{"compound": "Sc4GeC2Bi", "space_group": "P-6m2", "method": "ML-r2SCAN", "stiffness matrix element C11 [GPa]": 200}
{"compound": "Sr4Zn2GaSi5", "space_group": "P-6m2", "method": "ML-r2SCAN", "stiffness matrix element C11 [GPa]": 126}
{"compound": "CaIrIn4", "space_group": "Cmcm", "method": "ML-r2SCAN", "stiffness matrix element C11 [GPa]": 106}
{"compound": "CoGe(PO4)2", "space_group": "P2_1/m", "method": "ML-r2SCAN+U", "stiffness matrix element C11 [GPa]": 126}
{"compound": "SrLiBiSe3", "space_group": "P21/m", "method": "ML-r2SCAN+rVV10", "stiffness matrix element C11 [GPa]": 64}
{"compound": "Pd2TiSb", "space_group": "P4/mmm", "method": "ML-r2SCAN", "stiffness matrix element C11 [GPa]": 186}
{"compound": "LaSi2Pb2", "space_group": "P4/nmm", "method": "ML-r2SCAN", "stiffness matrix element C11 [GPa]": 77}
{"compound": "YAm3W3N9", "space_group": "P-1", "method": "ML-r2SCAN", "stiffness matrix element C11 [GPa]": 275}
{"compound": "Ti2B3", "space_group": "I4/mmm", "method": "ML-r2SCAN", "stiffness matrix element C11 [GPa]": 553}
{"compound": "YNbSn", "space_group": "P4/nmm", "method": "ML-r2SCAN", "stiffness matrix element C11 [GPa]": 107}
{"compound": "Ca2KGa2", "space_group": "C2/m", "method": "ML-r2SCAN", "stiffness matrix element C11 [GPa]": 38}
{"compound": "Rb2RuF6", "space_group": "P-3m1", "method": "ML-r2SCAN", "stiffness matrix element C11 [GPa]": 54}
{"compound": "SrPdBi", "space_group": "P-6m2", "method": "ML-r2SCAN+rVV10", "stiffness matrix element C11 [GPa]": 118}
{"compound": "Sr5Si4", "space_group": "C2/m", "method": "ML-r2SCAN", "stiffness matrix element C11 [GPa]": 77}
{"compound": "Ca2LaNb2Al10Pd3", "space_group": "P-6m2", "method": "ML-r2SCAN", "stiffness matrix element C11 [GPa]": 176}
{"compound": "La3Ag4Ga2", "space_group": "C2/m", "method": "ML-r2SCAN", "stiffness matrix element C11 [GPa]": 86}
{"compound": "Cu4Nb4O11", "space_group": "Cmmm", "method": "ML-r2SCAN", "stiffness matrix element C11 [GPa]": 264}
{"compound": "ordered Hg0.8Zn0.2Se", "space_group": "R3m", "method": "ML-r2SCAN+rVV10", "stiffness matrix element C11 [GPa]": 76}
{"compound": "Y3Al13Pt8Rh2", "space_group": "C2/c", "method": "ML-r2SCAN", "stiffness matrix element C11 [GPa]": 231}
{"compound": "MnSn2CaO6", "space_group": "R3", "method": "ML-r2SCAN+U", "stiffness matrix element C11 [GPa]": 271}
{"compound": "CuScSe2", "space_group": "I-42d", "method": "ML-r2SCAN", "stiffness matrix element C11 [GPa]": 76}
{"compound": "CaMg6Zn2Ag4", "space_group": "P4/nmm", "method": "ML-r2SCAN", "stiffness matrix element C11 [GPa]": 88}
{"compound": "Y2ZnFeO6", "space_group": "P-1", "method": "ML-r2SCAN+U", "stiffness matrix element C11 [GPa]": 265}
{"compound": "Sr3Ti9Al2Ge10", "space_group": "C2/m", "method": "ML-r2SCAN", "stiffness matrix element C11 [GPa]": 185}
{"compound": "BaSm2NiO5", "space_group": "Immm", "method": "ML-r2SCAN+U", "stiffness matrix element C11 [GPa]": 275}
{"compound": "Sb(SH)S", "space_group": "Pnma", "method": "ML-r2SCAN", "stiffness matrix element C11 [GPa]": 34}
{"compound": "W2SeO7", "space_group": "Pmn21", "method": "ML-r2SCAN+rVV10 and r2SCAN", "stiffness matrix element C11 [GPa]": 161}
{"compound": "HfSeTeO6", "space_group": "P-31c", "method": "ML-r2SCAN", "stiffness matrix element C11 [GPa]": 161}
{"compound": "MnTaSe4", "space_group": "Pmn2_1", "method": "ML-r2SCAN+rVV10", "stiffness matrix element C11 [GPa]": 102}
{"compound": "S5Ru5Sn", "space_group": "P-6m2", "method": "ML-r2SCAN", "stiffness matrix element C11 [GPa]": 253}
{"compound": "Ti3Mo2Ta", "space_group": "P4/mmm", "method": "ML-r2SCAN", "stiffness matrix element C11 [GPa]": 232}
{"compound": "ScRuP", "space_group": "Pnma", "method": "ML-r2SCAN", "stiffness matrix element C11 [GPa]": 294}